Predictions of a model fitted to DFT for materials that may not exist.

Q: What does ML-r²SCAN+rVV10 give for amorphous In₂O₃-SnO₂ (44.9 mol% In₂O₃, balance SnO₂) (remark: a learned potential made the glass)?
A: The formation energy relative to the pure elements is -1.77 eV per atom.

Task: estimate the ML-r²SCAN+rVV10 result for amorphous Ti19S28Te53 (remark: a learned potential made the glass).
Answer: formation energy relative to the pure elements -0.40 eV per atom

Task: estimate the ML-r²SCAN+rVV10 result for amorphous W74Mo26 oxide (remark: a learned potential made the glass).
Answer: formation energy relative to the pure elements -2.18 eV per atom

Q: What does ML-r²SCAN+rVV10 give for amorphous Al₂O₃-TiO₂-SiO₂ (molar ratio 69.5:20.3:10.2) (remark: a learned potential made the glass)?
A: The formation energy relative to the pure elements is -3.22 eV per atom.

Task: estimate the ML-r²SCAN+rVV10 result for amorphous Sb45Te33Ge22 oxide (remark: a learned potential made the glass).
Answer: formation energy relative to the pure elements -1.37 eV per atom

Task: estimate the ML-r²SCAN+rVV10 result for amorphous C₈₆B₉Co₅ (ρ = 3.162 g/cm³) (remark: a learned potential made the glass).
Answer: formation energy relative to the pure elements 0.57 eV per atom

Q: What does ML-r²SCAN+rVV10 give for amorphous ZrO₂-La₂O₃ (molar ratio 75.8:24.2) (remark: a learned potential made the glass)?
A: The formation energy relative to the pure elements is -3.73 eV per atom.

Q: What does ML-r²SCAN+rVV10 give for amorphous SiO₂-ZrO₂-HfO₂ (29 mol% ZrO₂ and 19 mol% HfO₂, balance SiO₂) (remark: a learned potential made the glass)?
A: The formation energy relative to the pure elements is -3.27 eV per atom.